Properties predicted by machine learning for materials that may not exist:

1. Al9Hf9Er4 (#156): ML-r²SCAN, from the Fermi surface directionally averaged Drude plasma energy 1.9 eV